## LiSeO2Cl in P21/m
ML-r2SCAN results
remark: without LO-TO splitting
highest Γ-point phonon frequency: 826 1/cm